Neural-network predictions for known or invented materials (not first-principles results):

We ran ML-HSE06+SOC on the InGaSb (In fraction 0.3125)–In0.625Ga0.375As0.8125Sb0.1875 heterointerface, coherently strained to (110)-oriented InP (remark: this method failed a lab check) and found that its ΔEc (In0.625Ga0.375As0.8125Sb0.1875 relative to In0.3125Ga0.6875Sb) is -0.49 eV.

When the SiGe (Ge fraction 0.28125)–GaSb heterointerface, coherently strained to (110)-oriented GaAs is calculated with ML-HSE06+SOC (remark: this method failed a lab check), the ΔEc (GaSb relative to Si0.71875Ge0.28125) is 0.13 eV.

We ran ML-HSE06+SOC on the GaSb–Al0.5Ga0.5As0.4375Sb0.5625 heterointerface, coherently strained to (001)-oriented InP (remark: this method failed a lab check) and found that its ΔEc (Al0.5Ga0.5As0.4375Sb0.5625 relative to GaSb) is 0.10 eV.

When the InAlAs (In fraction 0.5625)–InAlAs (In fraction 0.1875) heterointerface, coherently strained to (001)-oriented In0.625Al0.375As is calculated with ML-HSE06+SOC (remark: this method failed a lab check), the ΔEc (In0.1875Al0.8125As relative to In0.5625Al0.4375As) is 0.35 eV.

When the HgMgS (Hg fraction 0.5625)–InGaAs (In fraction 0.4375) heterointerface, coherently strained to (001)-oriented InAs0.25P0.75 is calculated with ML-HSE06+SOC (remark: this method failed a lab check), the ΔEc (In0.4375Ga0.5625As relative to Hg0.5625Mg0.4375S) is 0.03 eV.

We ran ML-HSE06+SOC on Si0.09375Ge0.90625/Si0.75Ge0.25 on Si(110) (remark: this method failed a lab check) and found that its ΔEc (Si0.75Ge0.25 relative to Si0.09375Ge0.90625) is -0.09 eV.

We ran ML-HSE06+SOC on the HgMgTe (Hg fraction 0.5625)–InSb heterointerface, coherently strained to (001)-oriented CdTe (remark: this method failed a lab check) and found that its ΔEc (InSb relative to Hg0.5625Mg0.4375Te) is -0.22 eV.

When the AlGaSb (Al fraction 0.5)–AlGaSb (Al fraction 0.5625) heterointerface, coherently strained to (110)-oriented ZnSe0.1875Te0.8125 is calculated with ML-HSE06+SOC (remark: this method failed a lab check), the ΔEc (Al0.5625Ga0.4375Sb relative to Al0.5Ga0.5Sb) is 0.00 eV.